ML-r²SCAN predicts that Y₂Co₂Ir₃Si₄ [Fmmm] has a density of states at the Fermi level with spin-orbit coupling of 0.428 per eV per atom.
ML-r²SCAN+U and HSE06 predicts that Ca₂ZnTe₄O₁₀Cl₂ [P1̄] has a wavenumber ν̃ of the most intense IR line of 549 cm^-1.
ML-r²SCAN predicts that Ca₂Au₃Bi [P4/mbm] has a solar-weighted absorptance of an optically thick sample of 37.3 %.
ML-r²SCAN and HSE06 gives CaFeOTe [Cmc2₁] a stiffness coefficient c66 of 23.3 GPa.
ML-r²SCAN predicts that Sr₂AlSc₂ [C2/m] has a ρλ of 49.7 ×10⁻¹⁶ Ω m².
ML-r²SCAN predicts that LaMg₂Sn [F4̄3m] has a stiffness coefficient c11 of 67 GPa.
ML-HSE06 + spin-orbit coupling gives the Zn₀.₁₈₇₅Cd₀.₁₂₅Mg₀.₆₈₇₅Se/Al₀.₆₂₅Ga₀.₃₇₅As₀.₇₅Sb₀.₂₅ heterojunction on a (001) Zn₀.₂₅Cd₀.₇₅Se substrate an estimated band gap of the first layer of 2.76 eV.
ML-r²SCAN+rVV10 gives La₃GaI₃ [P3̄m1] a maximum ρλ over the transport axes of 303 ×10⁻¹⁶ Ω m².
ML-r²SCAN predicts that potassium metatitanate (K₂TiO₃) [P3̄] has a lattice vibrational free energy at 100 K of 51.9 meV/atom.
ML-r²SCAN predicts that CaPt2In7 [I4/mmm] has a P-wave velocity VP of 3.61 km/s.
ML-r²SCAN predicts that ThPa3W2Si2P4 [C2/m] has a cohesive energy (E_coh) of 6.28 eV atom⁻¹.
ML-r²SCAN gives RbAg2(SH)3 [P21/m] a cohesive energy (E_coh) of 2.88 eV atom⁻¹.